Estimated by a model fitted to DFT

crystal  case  theory  result
alpha-Al2O3  Sn-on-Al substitution immediately neighbouring Mo occupying one Al site  estimated HSE06  energy released by the reaction Mo_Al(0) + Sn_Al(+1) → Mo_Al–Sn_Al(+1) 0.14 eV
β-SiC  Ga on C's site next to Ga on Si's site  ML-estimated HSE06  complex binding energy for total charge +2 1.44 eV
monoclinic hafnium dioxide  complex of vanadium at an interstitial site and a substitutional phosphorus impurity at the hafnium site  surrogate HSE06 hybrid DFT  binding energy (positive if they attract) (between neutral defects) 2.27 eV
monoclinic ZrO2  +1 state of B in interstitial configuration  ML-predicted r2SCAN  long-range migration barrier 1.36 eV
wurtzite GaN  tin at a gallium site paired with an oxygen interstitial  ML-estimated HSE06  complex binding energy, Sn_Ga(+1) + O_i(0) → Sn_Ga–O_i(+1) -0.04 eV